Crystal & Space group & System & Theory & Remark & Result \\
\hline
aluminum nitride (11$\bar{2}$0) [P6$_3$mc] on top of lithium orthoniobate (100) [I$\bar{4}$3m] & - & - & ML-r²SCAN+rVV10 with HSE06 band edges & - & VBM of the film relative to the substrate 1.65 eV \\
Zn(0001) on GeO2(100) (rutile structure) & - & - & ML-r²SCAN+rVV10 & this method failed a lab check & ideal work of separation 0.44 J/m² \\
LaPd5 on InGaAs2(110) & - & - & ML-DFT-r2SCAN & - & interface energy -0.16 J/m² \\
Ta3Co4Zn & R-3m & - & ML-DFT-r2SCAN & - & intraband plasma frequency 2.50 eV \\
C30H36Cl4Mn2N6 & P-1 & - & ML-r²SCAN+rVV10 & - & formation enthalpy -0.17 eV/atom \\
LaIn2As3 & R-3 & (0001) surface & ML-DFT-r2SCAN & - & ionization potential 5.15 eV \\
CoSi(BO3)2 & R-3 & - & ML-r²SCAN+U & without LO-TO splitting & maximum zone-center phonon frequency (no LO-TO splitting) 1269 1/cm \\
amorphous Sn0.7Hf0.3O2 on GaN & - & - & ML-r²SCAN with hybrid band edges & a learned potential made the glass; this method failed a lab check & electron injection barrier -0.52 eV \\
two-layer CuTeBr & - & - & ML-r²SCAN+rVV10 & this method failed a lab check & W$_{sep}$ 0.318 J/m² \\
Li$_2$GaC$_3$ & P$\bar{3}$m1 & (0001) facet & ML-DFT-r2SCAN & - & surface energy σ 0.23 J/m² \\
TlZnCl$_3$ & Pnma & - & ML-r²SCAN and r²SCAN+rVV10 & - & low-frequency dielectric constant 15.1 \\
Zr16AsO31 & P1 & - & ML-DFT-r2SCAN & - & formation enthalpy -3.60 eV/atom \\